Calculated results with some random noise added

Q: What does approximate HSE06 give for a N atom at an interstitial site next to a N atom at an interstitial site in wurtzite AlN?
A: The 0/-1 level relative to the VBM is 3.39 eV.

Q: What does approximate HSE06 give for Mg occupying one B site directly beside the C_N substitutional defect in cubic BN?
A: The +1/0 charge-state transition energy above the VBM is 0.15 eV.

Q: What does approximate HSE06 give for the C_O-Fe_Ga pair in β-Ga2O3 (C2/m)?
A: The -1/-2 level, VBM-referenced is 4.7 eV.

Q: What does approximate HSE06 give for W at a site normally held by Hf adjacent to a vacant O site in m-HfO2?
A: The location of ε(+4/+3) above the valence band edge is 2.13 eV.

Task: estimate the approximate HSE06 result for the Sc_Hf-V_O pair in Hf0.5Zr0.5O2 in hafnia's polar orthorhombic form, with Hf and Zr in alternate (001) planes.
Answer: 0/-1 thermodynamic level (from VBM) 4.87 eV

Q: What does approximate HSE06 give for the Al-on-Ga substitution and substitutional Ca on the Ga site on neighbouring sites in wurtzite GaN (P63mc)?
A: The E(0/-1) − E_VBM is -0.27 eV.

Q: What does approximate HSE06 give for H at an interstitial site with a single La atom replacing Al as its nearest neighbour in α-Al2O3?
A: The energy of the +1/-1 transition above the valence band top is 5.58 eV.

Q: What does approximate HSE06 give for a single N atom replacing As as a nearest neighbour of Si on the Ga sublattice in zinc-blende GaAs?
A: The thermodynamic charge transition level (+1/-1) from the valence band is 1.49 eV.